Task: estimate the ML-r²SCAN+rVV10 with HSE06 band edges result for the CuRhO2 (10-14)/Bi2GeTe4 (0001) heterojunction.
Answer: VBO (CuRhO2 − Bi2GeTe4) -0.48 eV

Task: estimate the ML-r²SCAN+rVV10 with HSE06 band edges result for a Ti2AlC (0001)/MgSb2O6 (101) Schottky contact (remark: this method failed a lab check).
Answer: φ_Bn -0.14 eV

Task: estimate the ML-r²SCAN+rVV10 result for the La (111)/C49-type TiSi2 (001) interface (remark: this method failed a lab check).
Answer: separation work 2.74 J/m^2

Q: What does ML-r²SCAN+rVV10, without spin-orbit coupling, over all directions give for orthorhombic Sc2MoTe3O12 (Pnma, no. 62)?
A: The average electron effective mass is 3.0 mₑ.

Task: estimate the ML-r2SCAN result for the (100) surface of TlCr3S5 (C2/m).
Answer: surface energy per unit area 0.53 J/m^2

Task: estimate the ML-r²SCAN+rVV10 with HSE06 band edges result for a Nb3Sn (110)/BaTe2 (101) Schottky contact (remark: this method failed a lab check).
Answer: φ_Bn 0.73 eV

Task: estimate the ML-r²SCAN+rVV10 result for amorphous Hf19.1Ta12.2O68.7 (remark: a learned potential made the glass).
Answer: tensile modulus 128 GPa

Task: estimate the ML-r²SCAN+U+rVV10 and HSE06 result for AuC2O4·2H2O (C2/c).
Answer: clamped-ion dielectric permittivity ε(∞) 2.95

Task: estimate the ML-r²SCAN+rVV10 with HSE06 band edges result for monolayer Bi2Se3 on Pb(110) (remark: this method failed a lab check).
Answer: φ_Bn -0.84 eV

Task: estimate the ML-r2SCAN result for tetragonal TiV2Ru2 (I4/mmm, no. 139).
Answer: ΔE_f -0.46 eV/atom

Q: What does ML-r2SCAN give for tetragonal Ni6CuGa (P4/mmm, no. 123)?
A: The rigidity modulus is 85 GPa.

Q: What does ML-HSE06 + SOC give for the interface of AlGaSb (Al fraction 0.875) with GaSb (substrate: AlP0.25Sb0.75(001)) (remark: this method failed a lab check)?
A: The CBO (GaSb − Al0.875Ga0.125Sb) is -0.12 eV.

Q: What does ML-r²SCAN+rVV10 give for K3Rb3Li3Cd2As3P4 (Cc)?
A: The hole mass is 1.13 mₑ.

Task: estimate the ML-r²SCAN+D4 result for the (0001) surface of PtAl2 (P-3m1).
Answer: surface energy per unit area 1.34 J/m^2

Q: What does ML-DD-RSH-CAM give for Li incorporated on the Zn sublattice in monoclinic ordered Mg0.8Zn0.2O (C2/m, no. 12) (remark: further charges may be stable)?
A: The (+/0) thermodynamic transition level above the valence band edge is 0.89 eV.

Q: What does ML-r2SCAN give for monoclinic Tc4Os3Mn (P2/m, no. 10)?
A: The ΔE_f is -0.02 eV/atom.

Task: estimate the ML-r²SCAN+rVV10 with HSE06 band edges result for a Cu3Ge (100)/CaO (100) Schottky contact, coincidence cell 2 (remark: this method failed a lab check).
Answer: φ_Bn 2.82 eV

Q: What does ML-r2SCAN give for GdIn2MoO5 (P2)?
A: The bulk modulus B_0 is 81 GPa.

Task: estimate the ML-r²SCAN+rVV10 result for In(101) on Hf-ended HfB2(0001) (aluminium diboride structure) (remark: this method failed a lab check).
Answer: separation work 3.05 J/m^2

Task: estimate the ML model of the study of adsorption in HSE06+D4 (starting from r²SCAN's structures) result for the (0001) surface plane of rhombohedral Pd3Te4 (R-3m, no. 166).
Answer: H* adsorption energy ΔE_ads (hybrid DFT, HSE06+D4) 0.27 eV

Q: What does ML-r²SCAN on a learned potential's paths give for interstitial Sr (Sr_i) diffusion in rhombohedral Sr4IrO6 (R-3c, no. 167) (path: the easiest)?
A: The migration energy barrier is 0.59 eV.

Task: estimate the ML-r²SCAN+rVV10 result for rhombohedral C6H12POI3 (R3m, no. 160).
Answer: average electron effective mass 2.01 mₑ

Q: What does ML-HSE06 give for CaPt4Sn (P4mm)?
A: The estimated electronic band gap is 0.00 eV.

Q: What does ML-r2SCAN give for rhombohedral SrIr2Ga2 (R3m, no. 160)?
A: The plasma energy is 2.85 eV.